# Predictions of a model fitted to DFT for materials that may not exist (not first-principles results)

crystal; space group; case; theory; remark; result
amorphous 68.4HfO2-17.8Lu2O3-9.2Al2O3-4.6Ta2O5 (mol%); -; -; ML-r2SCAN+rVV10; a learned potential made the glass; formation energy -3.64 eV/atom
bismuth niobate; P2/c, #13; W_Nb; ML-r2SCAN with HSE06 band edges; further charges may be stable; transition level above valence band (0/-1) 3.46 eV